Machine-learning estimates, not calculations

Crystal	Symmetry	System	Method	Remark	Result
h-boron nitride	P6₃/mmc, No. 194	defect pair of Se incorporated on the N sublattice and a missing N atom	ML-predicted HSE	shallow levels aren't counted	(+/0) thermodynamic transition level above the valence band edge 2.72 eV
4H-silicon carbide	-	defect pair of B incorporated on the C sublattice and the K interstitial	estimated HSE	shallow levels aren't counted	(+/0) thermodynamic transition level above the valence band edge 0.26 eV
silicon-I	-	defect pair of substitutional Ag and substitutional Al	ML-estimated HSE	shallow levels aren't counted	acceptor ionization energy (0/−) 0.62 eV
2H-tungsten disulphide	P6₃/mmc, No. 194	defect pair of O incorporated on the S sublattice and the Be interstitial	surrogate HSE	shallow levels aren't counted	(+/0) thermodynamic transition level above the valence band edge 1.12 eV
monoclinic HfO2	P21/c	S on O's site next to interstitial Fe	surrogate HSE	shallow levels aren't counted	(4+/3+) thermodynamic transition level above the valence band edge 1.41 eV
2H-aluminum nitride	-	defect pair of Sc incorporated on the Al sublattice and Y incorporated on the Al sublattice	ML-estimated HSE	shallow levels aren't counted	acceptor ionization energy (0/−) 5.48 eV
α-quartz silicon dioxide	P3₂21, No. 154	defect pair of Zn incorporated on the Si sublattice and a missing Si atom	surrogate HSE	shallow levels aren't counted	(2−/4−) thermodynamic transition level above the valence band edge 5.7 eV
monoclinic zirconium dioxide	-	defect pair of Ge incorporated on the Zr sublattice and Li incorporated on the Zr sublattice	ML-HSE	shallow levels aren't counted	(−/3−) thermodynamic transition level above the valence band edge 1.87 eV
β-Ga2O3	C2/m	P on O's site next to interstitial vanadium (V, which isn't a vacancy)	estimated HSE	shallow levels aren't counted	(4+/2+) thermodynamic transition level above the valence band edge 1.52 eV
periclase (magnesia)	-	defect pair of Ga incorporated on the Mg sublattice and Sn incorporated on the Mg sublattice	surrogate HSE	shallow levels aren't counted	(+/−) thermodynamic transition level above the valence band edge 5.56 eV
disilicon dinitride oxide	Cmc2₁, No. 36	defect pair of Se incorporated on the N sublattice and the Mn interstitial	estimated HSE	shallow levels aren't counted	(−/2−) thermodynamic transition level above the valence band edge 6.26 eV
ordered Hf₀.₅Zr₀.₅O₂	Pc, No. 7	defect pair of B incorporated on the Hf sublattice and Re incorporated on the Zr sublattice, an ordered alloy	ML-HSE	shallow levels aren't counted	(−/2−) thermodynamic transition level above the valence band edge 4.62 eV
wurtzite gallium(III) nitride	P6₃mc, No. 186	defect pair of As incorporated on the N sublattice and La incorporated on the Ga sublattice	ML-estimated HSE	shallow levels aren't counted	(2+/+) thermodynamic transition level above the valence band edge 0.47 eV
wurtzite BeO	P63mc	B on Be's site next to Mo on Be's site	ML-HSE	shallow levels aren't counted	(+/−) thermodynamic transition level above the valence band edge 6.79 eV
alpha-Al2O3	R-3c	Cl on O's site next to interstitial vanadium (V, which isn't a vacancy)	ML-HSE	shallow levels aren't counted	(−/2−) thermodynamic transition level above the valence band edge 7.95 eV
InGaZnO4	P2/m	Ta on Ga's site next to a vacancy of O, an ordered alloy	surrogate HSE	shallow levels aren't counted	(4+/2+) thermodynamic transition level above the valence band edge 1.99 eV
rhombohedral LAO	R-3c, No. 167	defect pair of As incorporated on the Al sublattice and Na incorporated on the Al sublattice	ML-HSE	shallow levels aren't counted	(0/2−) thermodynamic transition level above the valence band edge 3.71 eV
A-lanthana	-	defect pair of Fe incorporated on the La sublattice and the N interstitial	ML-HSE	shallow levels aren't counted	(3−/4−) thermodynamic transition level above the valence band edge 4.98 eV
anatase TiO2	I41/amd	C on O's site next to a vacancy of Ti	surrogate HSE	shallow levels aren't counted	(2+/0) thermodynamic transition level above the valence band edge 2.98 eV
zircon (ZrSiO₄)	-	defect pair of Ag incorporated on the Zr sublattice and N incorporated on the O sublattice	ML-HSE	shallow levels aren't counted	(2+/+) thermodynamic transition level above the valence band edge 1.4 eV
rutile stannic oxide	P4₂/mnm, No. 136	defect pair of Mg incorporated on the Sn sublattice and Nb incorporated on the Sn sublattice	ML-predicted HSE	shallow levels aren't counted	(+/0) thermodynamic transition level above the valence band edge 0.51 eV
cubic yttria	-	defect pair of the Cl interstitial and the N interstitial	ML-estimated HSE	shallow levels aren't counted	(2+/+) thermodynamic transition level above the valence band edge 1.84 eV
alpha-quartz germania	P3₁21, No. 152	defect pair of Be incorporated on the Ge sublattice and F incorporated on the O sublattice	ML-predicted HSE	shallow levels aren't counted	acceptor ionization energy (0/−) 1.88 eV
bixbyite indium(III) oxide	Ia-3, No. 206	defect pair of Be incorporated on the In sublattice and the N interstitial	ML-predicted HSE	shallow levels aren't counted	(+/0) thermodynamic transition level above the valence band edge 2 eV
tetragonal STO	I4/mcm, No. 140	defect pair of B incorporated on the Ti sublattice and a missing Sr atom	ML-predicted HSE	shallow levels aren't counted	(−/3−) thermodynamic transition level above the valence band edge 0.88 eV